Estimates for ideal, clean interfaces

I4/mcm BaTe2(101) on I4/mmm Li2CN2(100); ML-r²SCAN+rVV10; ideal work of separation 0.4 J m-2